| Compound | Method | Remark | Work of separation with slabs frozen at the interface geometry [J/m2] |
|---|---|---|---|
| TiSi3/amorphous ZrO2 | ML-r2SCAN meta-GGA | a learned potential made the glass | 1.84 |
| crystalline Ta/amorphous HfSiO4, with 4.5 O/nm² at the interface | ML-r2SCAN meta-GGA | a learned potential made the glass | 1.71 |
| crystalline V3TiN4/amorphous SiO2 | ML-r2SCAN meta-GGA | a learned potential made the glass | 0.62 |
| LuTa/amorphous HfSiO4, with 2 O/nm² at the interface | ML-r2SCAN meta-GGA | a learned potential made the glass | 2.87 |